Estimates, from a fitted model

ML-estimated shear modulus [GPa]:
GaSiH6N4, 25
KHfF5, 20
Ti2InC0.66N0.34, 100
GaOF, 69
MgP2, 25
Er2Sm2BaO7, 71
ZrTiV, 28
Ni4Sb6.02Si5.98, 47